ML estimates for real and hypothetical materials (not calculations).

| Crystal | Space group | Functional | Remark | Result |
|---|---|---|---|---|
| HoHg (110) deposited on Ge (110) | - | ML-r²SCAN+rVV10 with HSE06 band edges | this method failed a lab check; 4f levels left out | Schottky barrier to the conduction band 0.56 eV |
| P-6m2 WC(10-10) on P2/c MgWO4(11-1) | - | ML-r²SCAN+rVV10 with HSE06 band edges | this method failed a lab check | Schottky barrier to the conduction band 1.35 eV |
| B13C2 (01-12)/MgF2 (110) stack | - | ML-r²SCAN+rVV10 | this method failed a lab check | work of separation 1.00 J m-2 |
| cubic La4MnGe12 | Im-3m | ML-r2SCAN meta-GGA | - | predicted bandgap 0.00 eV |
| tetragonal CoLu2O4(310) surface | P-4 | ML-r2SCAN meta-GGA | - | ionization potential 4.15 eV |
| monoclinic CsRb8InI10 | C2/c | ML-r²SCAN+rVV10 | - | effective mass (holes) 8.5 m₀ |
| monoclinic Sr3Zn5CuF18 | P2 | ML-r2SCAN meta-GGA | - | conduction-band effective mass 27.2 m₀ |
| orthorhombic HfZrSiO6 | Pna21 | ML-r²SCAN+U+rVV10 | - | heat of formation -3.56 eV per atom |